Surrogate-model predictions

With ML-predicted r2SCAN+rVV10, we obtain for Pnma SrNbO3(100) on R-3m TlBiTe2(10-14) (remark: this method failed a lab check: work of separation) a work per unit area to separate the interface into two free surfaces of 1.42 J/m^2.

With ML-predicted r2SCAN+rVV10, we obtain for BaWO$_4$(101) [I4$_1$/a] covered by CsAu(110) [Pm$\bar{3}$m] a work per unit area to separate the interface into two free surfaces of 0.66 J/m^2.